(01-12)-oriented Hg4In5Te surface [R-3m, No. 166] by ML-r²SCAN+rVV10 → work function Φ 4.12 eV